Approximate values from a learned model for materials that may not exist (not first-principles results).

With ML-r2SCAN+rVV10 with HSE06 band edges, we obtain for Sb on Se's site in BaSe3 (P-421m) (remark: further charges may be stable) a (+/0) CTL above the VBM of 0.50 eV.
Calculations on an O substitutional on As (O$_{\mathrm{As}}$) in GeSi$_2$As$_3$ (C2/m, No. 12) with ML-HSE (remark: further charges may be stable) yield a (+/0) CTL above the VBM of 0.31 eV.
Calculations on a Zr substitutional on Sc (Zr$_{\mathrm{Sc}}$) in scandium oxychloride (ScOCl) (Pmmn, No. 59) with ML-r2SCAN+rVV10 with HSE06 band edges (remark: further charges may be stable) yield a (+/0) CTL above the VBM of 4.82 eV.
Calculations on a Fe substitutional on Ta (Fe$_{\mathrm{Ta}}$) in Mg$_2$TaN$_3$ (magnesium tantalum nitride) (C2/m, No. 12) with ML-HSE (remark: further charges may be stable) yield a (+/0) CTL above the VBM of 0.01 eV.
Calculations on a Nb substitutional on Zr (Nb$_{\mathrm{Zr}}$) in zirconia (ZrO$_2$) (P2$_1$/c, No. 14) with ML-r²SCAN (remark: further charges may be stable) yield a (+/0) CTL above the VBM of 3.68 eV.
Calculations on a Ba substitutional on Pb (Ba$_{\mathrm{Pb}}$) in lead(II) oxide (PbO) (P4/nmm, No. 129) with ML-r2SCAN+rVV10 with HSE06 band edges (remark: further charges may be stable) yield a (+/0) CTL above the VBM of 0.03 eV.
With ML-HSE, we obtain for an interstitial H atom (H$_{\mathrm{i}}$) in BaTiTeO$_6$ (P2$_1$/m, No. 11) (remark: further charges may be stable) a (+/0) CTL above the VBM of 3.36 eV.
With ML-r2SCAN with HSE06 band edges, we obtain for an interstitial H atom (H$_{\mathrm{i}}$) in magnesium metavanadate (MgV$_2$O$_6$) (C2/m, No. 12) (remark: further charges may be stable) a (+/0) CTL above the VBM of 2.64 eV.
With ML-r2SCAN+rVV10 with HSE06 band edges, we obtain for a native Sm interstitial (Sm$_{\mathrm{i}}$) in samarium(III) telluride (Sm$_2$Te$_3$) (Immm, No. 71) (remark: further charges may be stable; 4f levels left out) a (+/0) CTL above the VBM of 1.11 eV.
With ML-HSE, we obtain for P on N's site in MgB9N (R-3m) (remark: further charges may be stable) a (+/0) CTL above the VBM of 0.21 eV.
Calculations on a Se substitutional on Br (Se$_{\mathrm{Br}}$) in rhodium(III) bromide (RhBr$_3$) (R$\bar{3}$c, No. 167) with ML-r2SCAN with HSE06 band edges (remark: further charges may be stable) yield a (+/0) CTL above the VBM of 0.35 eV.
With ML-r2SCAN with HSE06 band edges, we obtain for I on O's site in Tl2VTe3O12 (R-3m) (remark: further charges may be stable) a (+/0) CTL above the VBM of 1.72 eV.